Estimated by a model fitted to DFT

When Fe (110) on a TaB2 (10-12) substrate is calculated with ML-predicted r2SCAN+rVV10, the W_sep is 4 J m-2.
When Mo2N (100) on a Ba2Bi2O5 (100) substrate is calculated with ML-predicted r2SCAN+rVV10 (remark: this method failed a lab check: work of separation), the W_sep is 1.45 J m-2.
When ZrGe2 (010) on a Ba2ZrO4 (001) substrate is calculated with ML-predicted r2SCAN+rVV10 (remark: this method failed a lab check: work of separation), the W_sep is 0.89 J m-2.
When ZnO (11-20) on a Bi2GeO5 (100) substrate is calculated with ML-predicted r2SCAN+rVV10, the W_sep is 2.07 J m-2.